These calculated values have been blurred a little, so none is exact.

Turning to the titanium-beryllium pair (Ti_Ga–Be_Ga) in β-Ga2O3, the approximate r²SCAN lowest energy found relative to the nearest pair (charge 0, 4.47 Å apart) amounts to 0.5 eV.
Checked the approximate r²SCAN segregation energy per defect for a Σ27(552) grain boundary in Mo with its roomy atom taken out and S for its tight atom and got -1.71 eV.
In this work, the segregation energy (from the interior of Si0.5Ge0.5) for the Si0.5Ge0.5/Si(111) heterostructure with an interfacial Ge or Si atom replaced by Sn (1.95 x 10^14 cm^-2) (remark: the alloy is an ordered stand-in) at the approximate HSE level is 0.0 eV.
Note that the approximate HSE migration barrier (in all three dimensions) for Cu migration by the interstitial mechanism in GaP (F-43m, zinc-blende, charge +1) is 0.29 eV.
The approximate r²SCAN migration barrier (along [0 1 0]) for palladium diffusing interstitially in β-Ga2O3 (q=0) is 0.17 eV.
Approximate r²SCAN top of the highest hop in which the guest moves for diffusion of the O_N-V_N complex in AlN (q=+2) (remark: The guest and the vacancy have formal charges of one sign, so they may repel, and be kept together only by the definition): 3.90 eV.
Entry for a β-(Al0.625Ga0.375)2O3/β-AlIn0.25Ga0.75O3 heterostructure on β-Ga2O3(010) (remark: this method failed a lab check: barrier for holes): approximate dielectric-dependent hybrid + SOC hole barrier from the first layer into the second = about 0.03 eV.
Evaluating the unrelaxed work of separation for crystalline Ni on a-Al2O3, interfacial oxygen 7 nm⁻² (remark: a learned potential made the glass) with approximate r²SCAN gives about 1.71 J/m².
In approximate r2SCAN+rVV10, the work of separation associated with R-3m PtCoO2(0001) on Fd-3m Lu2Sn2O7(110) (remark: this method failed a lab check: work of separation) is 1.99 J/m².
In approximate HSE, the migration barrier (in all three dimensions) associated with Hf migration by the vacancy mechanism in GaSb (F-43m, zinc-blende, on Ga's site, paired with a vacancy of Ga, charge -2) (remark: At the lowest form or the saddle a carrier is only weakly bound, and spreads over much of the supercell) is about 2.5 eV.
According to approximate r2SCAN (VASP, relaxed), the shift of the electron barrier for the Si0.5Ge0.5/amorphous Ti0.50(Si,Ge)0.50 interface (sample 10) with In in place of Si at site 1 of layer 3 (neighboring atoms: 2 Ge and 2 Si) equals 0.4 eV.
For C on O's site next to interstitial F in monoclinic HfO2 (P21/c) (remark: C_O–F_i(+5) can rearrange into a lower defect; C_O–F_i(+5) may not be converged; C_O–F_i(+4) can rearrange into a lower defect; C_O–F_i can rearrange into a lower defect), the transition level above valence band (+5/+4) at the approximate HSE level of theory is 1.0 eV.
The approximate HSE prediction for the binding energy (positive if they attract) (between neutral defects) of the silicon-gallium pair (Si_As–Ga_As) in GaAs is about 0.87 eV.
Applied to Ga in place of Ge or Si at the interface of Si0.5Ge0.5 on Si(001) (0.84×10¹⁴ per cm²) (remark: the alloy is an ordered stand-in), approximate r²SCAN gives the segregation energy (from the interior of Si0.5Ge0.5) as about 0.05 eV.
